Task: estimate the ML-r2SCAN with hybrid band edges result for a single-layer MoSe2 channel with a Si0.8Be0.2O1.8 dielectric (remark: a learned potential made the glass; this method failed a lab check).
Answer: conduction band offset Ec(Si0.8Be0.2O1.8) − Ec(MoSe2) 2.66 eV